Surrogate-model predictions

* cubic Li3Sb(100) deposited on cubic InSb(100): surrogate r²SCAN+rVV10 work of interfacial separation 1.49 J m-2
* Pbcm CaNb2O4(010) on Pm-3m BaSnO3(110): surrogate r²SCAN+rVV10 work of interfacial separation 1.98 J m-2